Note: every value here is a machine-learned estimate of the named method's result; none was calculated or measured. Some random noise has been added.

Within ML-predicted HSE06, the capture energy (drop in energy on adding one neutral interstitial to the neutral cluster) for the Hf interstitial bound to the N2V complex in Ge comes to about 4.9 eV.
At the ML-predicted HSE06 level, the complex binding energy (sum of the two neutral formation energies minus that of the neutral pair) for the 1NN complex of H at a site normally held by Si with the Al interstitial in SiGe, ordered as zinc blende (the real alloy is random) is 4.41 eV.
Question: For the Cd-on-Ge substitution paired with Mo occupying one Ge site at nearest-neighbour distance in Ge (Fd-3m), what is the pair binding strength (energy by which the neutral pair lies below its separate neutral constituents) in ML-predicted HSE06? Answer: about -0.21 eV.
With the ML-predicted HSE06 functional, the incremental binding energy (separate cluster and interstitial minus the combined complex, all neutral) for a single Mn interstitial held at the Bi3V complex in germanium works out to 1.3 eV.
Note on substitutional Nb next to Re on the Ge sublattice in Ge (Fd-3m) (remark: all defects neutral): defect-pair binding energy with ML-predicted HSE06 is 2.03 eV.
Within the ML-predicted HSE06 approximation, the trap binding energy (last interstitial only, all species neutral, positive if trapped) for a cluster of three C substituted next to a vacancy in Ge (Fd-3m) after capturing the vanadium interstitial takes the value about 4.7 eV.
Method: ML-predicted HSE06; property: neutral-state binding energy; structure: the V_Ge defect in the first coordination shell of a single Sc atom replacing Ge in SiGe; value: 2.8 eV.
